## RbKSi2Ge4C6 (space group No. 12)
ML-DFT-r2SCAN results
electronic permittivity by r2SCAN: 6.3

## BaY2TiO6 (space group R3)
ML-DFT-HSE06 results
electronic permittivity: 4.0

## InKAsPO7 (space group No. 9)
ML-DFT-HSE06 results
electronic permittivity: 2.7

## RhAg6Sc2I15 (space group No. 157)
ML-DFT-r2SCAN results
electronic permittivity by r2SCAN: 5.4

## IrCaSr3O6 (space group No. 167)
ML-PBEsol+U results
electronic permittivity: 5.7

## copper metaphosphate (CuP2O6) (space group No. 15)
ML-r²SCAN and HSE06 results
electronic permittivity: 2.6

## strontium orthosilicate (Sr2SiO4) (space group No. 62)
ML-DFT-r2SCAN results
electronic permittivity by r2SCAN: 2.9

## CaMnAlO4 (space group Pnma)
ML-DFT-HSE06 results
electronic permittivity: 3.8

## AlIn8Bi7O24 (space group No. 1)
ML-DFT-r2SCAN results
electronic permittivity by r2SCAN: 5.2

## Cs2Mg2Se3O12 (space group No. 198)
ML-DFT-HSE06 results
electronic permittivity: 2.6

## HfY2Ca2CO2N2 (space group No. 160)
ML-DFT-r2SCAN results
electronic permittivity by r2SCAN: 8

## BH3Se (space group No. 26)
ML-DFT-r2SCAN results
electronic permittivity by r2SCAN: 3.2

## InCd2AgTe2S2 (space group No. 216)
ML-DFT-r2SCAN results
electronic permittivity by r2SCAN: 7.8

## dicalcium aluminate (Ca2Al2O5) (space group No. 53)
ML-DFT-r2SCAN results
electronic permittivity by r2SCAN: 3.1

## TiSn4C3O12 (space group R-3)
ML-DFT-r2SCAN results
electronic permittivity by r2SCAN: 4.5

## PbLi2O2 (space group No. 164)
ML-DFT-HSE06 results
electronic permittivity: 5.0